Au8LiNi4 in I4/mmm / ML-r2SCAN, quasi-harmonic to first order / r2SCAN-calculated average linear thermal expansivity at T = 300 K 16.2 10⁻⁶/K